Rough figures, taken from calculations and perturbed at random

approximate r2SCAN gives substitutional Te on the C sublattice diffusing with a C vacancy with charge 0 in diamond (remark: r2SCAN's barrier changed by -0.51 eV from the smaller supercell to the larger, so it may not be converged in the cell's size) a migration barrier (in all three dimensions) of 10.56 eV.
approximate HSE06 gives one P atom in place of a host Si atom adjacent to an interstitial N atom in 4H-SiC (remark: N_i can rearrange into a lower defect) an energy lowering upon pairing, P_Si(+1) + N_i(0) → P_Si–N_i(+1) of 0.76 eV.
approximate HSE06 predicts that Ga substituting for Si paired with a Fe_i interstitial in diamond cubic Si has a ε(+1/0) referenced to the valence band edge of 0.2 eV.
approximate HSE06 gives one F atom in an interstitial position directly beside the Cd_Ga substitutional defect in wurtzite GaN (remark: Cd_Ga–F_i can rearrange into a lower defect; F_i can rearrange into a lower defect) a binding energy for all-neutral constituents of 1.1 eV.
approximate HSE06 gives Y substituting Hf and migrating via a Hf vacancy carrying total charge -5 in HfO2 [Pca21] (polar orthorhombic) (remark: The r2SCAN search in the smaller supercell gave a path whose top lies 0.7 eV above this path's highest saddle in that same cell; The guest and the vacancy have formal charges of one sign, so they may repel, and be kept together only by the definition) a rate-limiting migration barrier (along [0 0 1]) of 2.74 eV.
approximate HSE06 gives a single H interstitial and Sb at a site normally held by Si on neighbouring sites in SiGe, ordered as zinc blende (the real alloy is random) (remark: Sb_Si–H_i can rearrange into a lower defect) a binding energy (Fermi level at the valence band's top) of -0.4 eV.
approximate HSE06 gives the nearest-neighbour pair of one Ge atom in place of a host Y atom and N at a site normally held by O in cubic Y2O3 [Ia-3] (remark: some electrons of Ge_Y–N_O(-3) may be the host's own) a ε(-2/-3) above the valence band maximum of 5.85 eV.
approximate r2SCAN predicts that Zn atom at an interstitial site carrying total charge +2 in Ge [Fd-3m] (diamond-cubic) has a kinetic barrier to long-range diffusion (in all three dimensions) of 0.06 eV.